Estimated by a model fitted to DFT

| formula | space group | system | theory | remark | result |
|---|---|---|---|---|---|
| CaF2 | Fm-3m | As on F's site next to O on F's site | ML-predicted HSE06 | - | equilibrium binding energy at mid-gap 1.49 eV |
| molybdenite (MoS2) | P63/mmc | O on S's site next to interstitial Fe | ML-HSE06 | - | binding energy when E_F lies at mid-gap 0.13 eV |
| SiC | - | Li(Si) diffusing via V(Si) in the -2 charge state, 4H | surrogate r2SCAN | - | kinetic barrier to long-range diffusion 3.59 eV |
| α-Al2O3 | - | nearest-neighbour pair of Be at a site normally held by Al and Fe on the Al sublattice | ML-estimated HSE06 | - | binding energy (Fermi level at the valence band's top) -0.64 eV |
| ceria (CeO2) | - | Lu_Ce-Re_Ce pair | ML-HSE06 | - | binding energy (positive if they attract) (Lu_Ce(-1) + Re_Ce(+2) → Lu_Ce–Re_Ce(+1)) 0.54 eV |
| bulk hexagonal BN | - | complex of the H interstitial and one Be atom in an interstitial position at nearest-neighbour separation | estimated HSE06 | - | binding energy (positive if they attract) (Fermi level at mid-gap) 3.57 eV |
| wurtzite AlN | - | substitutional Mg on the Al sublattice paired with interstitial Ni | estimated HSE06 | - | binding energy (positive if they attract) (Mg_Al(-1) + Ni_i(+2) → Mg_Al–Ni_i(+1)) 1.53 eV |
| Hf0.5Zr0.5O2 in hafnia's polar orthorhombic form, with Hf and Zr in alternate (001) planes | - | single Ge atom replacing Hf next to one Ca atom in place of a host Zr atom | estimated HSE06 | - | binding energy (attraction positive) for Ca_Zr(0) + Ge_Hf(0) → Ca_Zr–Ge_Hf(0) 0.82 eV |
| low quartz (SiO2) | - | nearest-neighbor pair of Nb substituting for Si and Ga at a Si site | ML-estimated HSE06 | - | binding energy associated with Ga_Si(-1) + Nb_Si(+1) → Ga_Si–Nb_Si(0) 1.2 eV |
| Cu | Fm-3m | Br migration by the vacancy mechanism, fcc, on Cu's site, paired with a vacancy of Cu | estimated r2SCAN | - | long-range migration barrier 0.79 eV |
| zinc-blende CdTe | - | Na_Cd-Zn_Cd complex | surrogate HSE06 | - | binding energy (positive if they attract) (Na_Cd(-1) + Zn_Cd(0) → Na_Cd–Zn_Cd(-1)) 0.05 eV |
| m-ZrO2 | - | Cu_Zr-Li_Zr pair | ML-predicted HSE06 | - | stabilization energy of the pair in Cu_Zr(-1) + Li_Zr(0) → Cu_Zr–Li_Zr(-1) 1.24 eV |
| monoclinic HfO2 | P21/c | Zr on Hf's site next to interstitial Ni | ML-HSE06 | shallow levels aren't counted | transition level for +2/+1 relative to the VBM 2.24 eV |
| β-Si3N4 | - | substitutional Te on the N site and an empty N lattice site side by side | estimated HSE06 | - | binding energy for Te_N(-1) + v_N(-2) → Te_N–v_N(-3) 2.05 eV |
| wurtzite ZnO | - | complex of Sb in place of one Zn atom and Sb in place of one Zn atom | estimated HSE06 | shallow levels aren't counted | +5/+4 level relative to the VBM 0.53 eV |
| rhombohedral LaAlO3 | - | mobile interstitial Si carrying total charge +4 | surrogate r2SCAN | - | diffusion barrier 2.19 eV |